Values estimated by a neural network for real and hypothetical materials (not simulated directly):

ML-r²SCAN+rVV10 with HSE06 band edges run on P4/mmm FePt (001) contact on F4̄3m ZnTe (110) (remark: this method failed a lab check) finished: n-type barrier height = 0.94 eV
ML-r²SCAN+U run on BiCoHfSr₃O₉ [P4̄m2] finished: shear modulus μ = 79 GPa